ML estimates for possibly hypothetical materials (not calculations).

* cubic lithium copper selenide LiCuSe(210) slab (F-43m, no. 216), from the bulk band edges: ML-hybrid DFT (HSE06) VBM depth below vacuum 4.5 eV
* InGaAs (81.25% In)/InAlAs (81.25% In) heterostructure, coherently strained to (001)-oriented GaSb: ML-HSE06+SOC (remark: this method failed a lab check) band offset CBM(In0.8125Al0.1875As) − CBM(In0.8125Ga0.1875As) 0.2 eV
* Y2Ge3N4 (P21/c): ML-DFT (r2SCAN) predicted band-gap energy 0.1 eV
* InGaAs (62.5% In)/In0.3125Al0.6875As0.625P0.375 heterostructure, coherently strained to (001)-oriented InP: ML-HSE06+SOC (remark: this method failed a lab check) band offset CBM(In0.3125Al0.6875As0.625P0.375) − CBM(In0.625Ga0.375As) 0.8 eV
* Ta6W7TiSb2 (P4/mmm): ML-DFT (r2SCAN) formation enthalpy -0.1 eV/atom
* monoclinic titanium carbide Ti5C2(20-1) slab (C2/c, no. 15): ML-DFT (PBEsol) surface energy γ 2.5 J m-2
* hexagonal La4Mg8ZnCu6 intermetallic (P6/mmm, no. 191): ML-DFT (r2SCAN) shear modulus 23 GPa
* In0.3125Al0.4375Ga0.25N/InGaN (12.5% In) heterostructure, coherently strained to (0001)-oriented GaN: ML-HSE06+SOC (remark: this method failed a lab check) band offset VBM(In0.3125Al0.4375Ga0.25N) − VBM(In0.125Ga0.875N) -0.1 eV